Neural-network predictions for possibly hypothetical materials (not first-principles results):

Cu2CdHfSe2S2 (Fmm2, #42) was studied in ML-r²SCAN (remark: without LO-TO splitting), where its maximum zone-center phonon frequency (no LO-TO splitting) equals 350 cm^-1.
The (110) face of LiMoSiO4 (Pnma, #62) was studied in ML-r2SCAN+U, where its surface energy per unit area equals 1.4 J/m^2.